ML estimates for known or invented materials

Calculations on AlPdRbS4 (I4/mcm) with ML-r²SCAN+rVV10 yield an average electron effective mass of 0.79 m0.
Calculations on a Ca interstitial in Ca5CdTe6 (C2/m) (at the defect's most favorable μ limit) with ML-r²SCAN+rVV10 with HSE06 band edges (remark: further charges may be stable) yield a defect formation energy at mid-gap of 2.41 eV.
Calculations on IrO2(110)/monolayer ZrNCl with ML-r²SCAN+rVV10 with HSE06 band edges (remark: this method failed a lab check) yield an electron injection barrier of 1.24 eV.
With ML-r²SCAN+rVV10, we obtain for the (11-22) Ce2Cl14CsInLi4 surface (P-31m) a surface formation energy of 0.24 J m⁻².
With ML-r2SCAN, we obtain for Au5Ga3Mg (C2/m) an incompressibility of 100 GPa.
With ML-r²SCAN+rVV10, we obtain for Cu2GePbSe2Te2 (Fmm2) a lattice contribution to the thermal conductivity at 300 K (directional average, single isotope per element, r2SCAN + BTE) of 0.94 W m⁻¹ K⁻¹.
With ML-r²SCAN+rVV10, we obtain for C12H10ZnN8 (P-1) a m_h of 10.8 m0.
Calculations on amorphous Nb0.7Nd0.3O2.2 on 4H-SiC with ML-r²SCAN with hybrid band edges (remark: a learned potential made the glass; this method failed a lab check; 4f levels left out) yield a conduction-band offset (Nb0.7Nd0.3O2.2 minus 4H-SiC) of -0.19 eV.
Calculations on Ir2ScY (P4/mmm) with ML-PBEsol+SOC yield an electron-phonon resistivity at 300 K of 6.2 uOhm cm.
With ML-HSE06, we obtain for a Nb interstitial in aluminum orthoniobate (AlNbO4) (P2/c) (remark: further charges may be stable) a transition level ε(0/1-) measured from the VBM of 4.14 eV.
With ML-DD-RSH-CAM with spin-orbit coupling, we obtain for Ba2MgO2I2 (I4/mmm) a predicted E_gap of 5.10 eV.
Calculations on O4Sc4Te3 (Amm2) with ML-r2SCAN yield an α_V/3 at 300 K of 13.3 ppm/K.
Calculations on a neutral Zr monovacancy in AgOs4Zr5 (P4/mmm) (Zr-rich chemical potentials) with ML-r2SCAN yield an E_form of 2.87 eV.
With ML-r²SCAN+rVV10, we obtain for amorphous Ge28Hf5Se67 (remark: a learned potential made the glass) a modulus of elasticity in tension of 16.7 GPa.
Calculations on Ca3Rh8Y (R3m) with ML-r2SCAN yield an incompressibility of 144 GPa.
Calculations on EuYO3 (Pmc21) with ML-r2SCAN yield an incompressibility of 142 GPa.